ML estimates for known or invented materials (not first-principles results):

| Compound | Space group | Theory | Predicted fundamental gap including spin–orbit effects [eV] |
|---|---|---|---|
| Cu2CdGeCs2S2 | P1 | ML-hybrid DFT (HSE06) | 1.61 |